Surrogate-model predictions

estimated r2SCAN+rVV10 run on ScNbO4(110) (P2/c)/CsCl(110) (Pm-3m) stack finished: work of separation = 0.43 J/m2
estimated r2SCAN+rVV10 run on Pmc21 ScAlN2(010) [wurtzite (10-10)] on Cmcm InI(001) finished: work of separation = 1.19 J/m2
estimated r2SCAN+rVV10 run on P4/mmm TiAlN2(110) [rock salt (100)] on Fm-3m Ir(110) finished: work of separation = 3.27 J/m2
estimated r2SCAN+rVV10 run on MoB2(01−12) with an AgMg(110) overlayer (remark: this method has passed no lab check, and failed one on pairs that react) finished: work of separation = 2.51 J/m2
estimated r2SCAN+rVV10 run on Ni3S2(10-11) (R32)/ErAs(100) (Fm-3m) stack finished: work of separation = 1.78 J/m2
estimated r2SCAN+rVV10 run on Fm-3m Co(110) on P-3m1 Ni2In3(10-10) finished: work of separation = 2.97 J/m2
estimated r2SCAN+rVV10 run on HfW2(110) (Fd-3m)/ZrMo2(110) (Fd-3m) stack finished: work of separation = 6.88 J/m2
estimated r2SCAN+rVV10 run on HfSi(210) (Pnma)/Nb3Pt(100) (Pm-3n) stack finished: work of separation = 4.22 J/m2
estimated r2SCAN+rVV10 run on MgPd(100) (Pm-3m)/Ag2O(110) (Pn-3m) stack (remark: this method failed a lab check: work of separation) finished: work of separation = 3.91 J/m2
estimated r2SCAN+rVV10 run on P212121 BaGeO3(001) on P42/m La2Pd2O5(110) finished: work of separation = 1.07 J/m2
estimated r2SCAN+rVV10 run on ZrN(110) with a Zr(0001) overlayer (remark: this method has passed no lab check, and failed one on pairs that react) finished: work of separation = 3.93 J/m2
estimated r2SCAN+rVV10 run on NbB2(10-11) (P6/mmm)/Li2Te(110) (Fm-3m) stack (remark: this method failed a lab check: work of separation) finished: work of separation = 0.82 J/m2